ML-r²SCAN predicts that a neutral copper-site vacancy (V_Cu) in BaZr6Cu4Ni in C2/m, monoclinic (Cu-rich) has a ΔEf of 1.36 eV.
ML-r2SCAN+rVV10 gives a neutral selenium-site vacancy (V_Se) in Nb3C2Se2 in P63mc, hexagonal (Se-rich) a ΔEf of 2.68 eV.
ML-r2SCAN+U gives a neutral carbon-site vacancy (V_C) in C4H6N6O5 in P21, monoclinic (C-rich) a ΔEf of 0.54 eV.
ML-r²SCAN predicts that a neutral O vacancy in Li3Mn3O8 in R-3m (O-rich) has a ΔEf of 0.68 eV.
ML-r²SCAN gives a neutral arsenic-site vacancy (V_As) in CoGa2As3 in P-4m2, tetragonal (As-rich) a ΔEf of 2.16 eV.
ML-r²SCAN gives a neutral selenium-site vacancy (V_Se) in BePdSe2 in P42/mmc, tetragonal (Se-rich) a ΔEf of 3.15 eV.
ML-r2SCAN+rVV10 gives a neutral Te vacancy in Cd3Al2Te6 in C2 (Te-rich) a ΔEf of 2.34 eV.
ML-r²SCAN predicts that a neutral La vacancy in LaMg2Zn3 in P6/mmm (La-rich) has a ΔEf of 2.95 eV.